Estimated by a model fitted to DFT

According to ML-estimated HSE06, As at a site normally held by Al with the S-on-O substitution as its nearest neighbour in α-Al2O3 (remark: shallow levels aren't counted) has a position of the +2/+1 level above the VBM of 3.88 eV.

At the estimated HSE06 level, a hydrogen atom at an interstitial site beside substitutional sulfur on the oxygen sublattice in HfZrO4 (Pc) (an ordered alloy) (remark: shallow levels aren't counted) shows a thermodynamic +1/-1 level above the valence band of 3.93 eV.

According to ML-HSE06, the nearest-neighbour pair of one Cl atom in place of a host S atom and F at a site normally held by S in bulk 2H-WS2 (remark: shallow levels aren't counted) has a transition level for +2/+1 relative to the VBM of 0.26 eV.

At the ML-HSE06 level, a complex of an interstitial Mn atom and a vacant Hf site at nearest-neighbour separation in monoclinic HfO2 (P21/c) (remark: shallow levels aren't counted) shows a transition level above valence band (-2/-3) of 4 eV.